Rough figures, taken from calculations and perturbed at random.

For migration of the bromine interstitial in tin monoxide (No. 129, tetragonal, q = +1), approximate HSE06 gives the migration barrier (within the (0 0 1) plane) as about 0.61 eV.
We consider Hf migration by the interstitial mechanism in Y3Al5O12 (Ia-3d, garnet, charge +4) (remark: r2SCAN's barrier changed by -0.31 eV from the smaller supercell to the larger, so it may not be converged in the cell's size; In r2SCAN a form with the displaced host atom further from the guest, or the host further rearranged, lies up to 0.2 eV below the lowest compact form), for which the approximate HSE06 migration barrier (in all three dimensions) is about 2.0 eV.
Based on approximate PBE0, the binding energy (positive if they attract) (Cl_O(+1) + F_i(-1) → Cl_O–F_i(0)) for the Cl_{O}-F_{i} complex in monoclinic zirconia (No. 14) (remark: F_i can rearrange into a lower defect) is estimated at about 0.81 eV.
When S for Si in plane 5 (site 1, with 4 Si as neighbours) at a contact of amorphous Ti0.50Si0.50 on Si, sample 17 is treated with approximate r2SCAN (VASP, relaxed), the shift of the electron barrier is about -0.8 eV.
With exchange and correlation described by approximate r²SCAN, the migration barrier (along [0 1 0]) for migration of the iron interstitial in yttrium fluoride (No. 62, orthorhombic, q = 0, unpaired electrons: 2) (remark: The lowest form's or the saddle's largest moves, in the smaller cell and then in HSE06, add up to over 0.8 Å, so HSE06's value is less sure) is about 0.87 eV.
The approximate r²SCAN metastable transition level above valence band (+2/+1) for the Ge_{Al}-Si_{Al} complex in wurtzite aluminum nitride is about 4.24 eV.
The work of separation obtained with approximate r2SCAN+rVV10 for Cu3Au(111) on ζ-Fe2N-structured V2C(110) is 3.07 J/m².
At the approximate r2SCAN+rVV10 level, the unrelaxed work of separation for monolayer Bi2Te3/W(100) (remark: the sheet didn't stay whole) is about 4.05 J/m².
The approximate r2SCAN+rVV10 with HSE06 band edges result for the electron barrier from the lower sheet into the upper of the 2D heterostructure BiITe/WSeS is about -0.1 eV.
For Al incorporated on Ge or Si sites at the boundary between the Ge layer and the underlying Si(110) (2D concentration of 1.59×10¹⁴ atoms per cm²), we find the approximate r²SCAN energy relative to the main interface site (in place of Ge, in the first atomic layer of Ge) to be about 0.15 eV.
For a system consisting of LaVO4(010) on an InGaP2(112) [zincblende (110)] substrate, the approximate r2SCAN+rVV10 with HSE06 band edges conduction offset (film less substrate) is about 0.14 eV.
We consider HfB2 on Ge(111) (remark: this method failed its lab check), for which the approximate r2SCAN with HSE06 band edges electron barrier is about 0.58 eV.
The approximate r2SCAN+rVV10 with HSE06 band edges functional places the hole barrier from the lower sheet into the upper for the 2D heterostructure MoSi2N4/PtSSe (remark: this method failed a lab check: barrier for holes) at about 0.5 eV.
Density functional theory with approximate HSE06 puts the binding energy (positive if they attract) (between neutral defects) for the O_{C}-O_{C} complex in 4H-silicon carbide at 1.42 eV.
With exchange and correlation described by approximate r2SCAN+rVV10 with HSE06 band edges, the conduction offset (film less substrate) for HfO2(011) [Pbca] on a CaNb2O4(010) substrate is about -0.19 eV.
Note on the Al_{Sc}-N_{O} complex in cubic scandium oxide (remark: the host may rearrange around Al_Sc–N_O(+3)): transition level below conduction band (+3/+2) with approximate HSE06 is 4.1 eV.
For a system consisting of migration of the arsenic interstitial in lanthanum aluminate (No. 167, rhombohedral, q = -1) (remark: r2SCAN's barrier changed by -0.35 eV from the smaller supercell to the larger, so it may not be converged in the cell's size), the approximate HSE06 migration barrier (in all three dimensions) is about 1.35 eV.
